Estimates, from a fitted model

# ML-estimated lattice constant c [Angstrom]; ML-estimated melting point [K]
MnSi3 (P63/mmc, hexagonal), 7.08 1400
Yb8Te (P-62m, hexagonal), 5.58 1200
R3c Bi0.5Na0.5Ti0.42Zr0.58O3, 14.65 1600
Mo0.54Ti0.46S2 (R3m, rhombohedral), 15.64 1400
P63/mmc Fe2.92Ge1.02S0.6Te1.4, 13.57 1100
Si(MnSn)6 (P6/mmm, hexagonal), 6.85 1100
O12Rb2SeW3 (P63, hexagonal), 10.79 1000
R-3c Ba4IrO6, 12.89 1800